Machine-learning estimates for possibly hypothetical materials (not simulated directly).

Q: What does ML-r2SCAN meta-GGA give for Mn in hcp Co at 800 K?
A: The segregation free energy at grain boundaries (ΔF_seg) is -0.2 eV.

Task: estimate the ML-r2SCAN meta-GGA result for arsenic in titanium at 600 K.
Answer: segregation free energy at grain boundaries (ΔF_seg) -0.5 eV

Task: estimate the ML-r2SCAN meta-GGA result for Zr in hcp Co at 600 K.
Answer: segregation free energy at grain boundaries (ΔF_seg) -0.9 eV

Q: What does ML-r2SCAN meta-GGA give for mercury in copper at 500 K?
A: The segregation free energy at grain boundaries (ΔF_seg) is -0.5 eV.

Task: estimate the ML-r2SCAN meta-GGA result for Pt in Ir at 600 K.
Answer: segregation free energy at grain boundaries (ΔF_seg) -0.3 eV

Task: estimate the ML-r2SCAN meta-GGA result for tungsten in palladium at 550 K.
Answer: segregation free energy at grain boundaries (ΔF_seg) -0.2 eV

Q: What does ML-r2SCAN meta-GGA give for Te in Ni at 750 K?
A: The segregation free energy at grain boundaries (ΔF_seg) is -0.9 eV.

Task: estimate the ML-r2SCAN meta-GGA result for oxygen in gold at 900 K.
Answer: segregation free energy at grain boundaries (ΔF_seg) -0.3 eV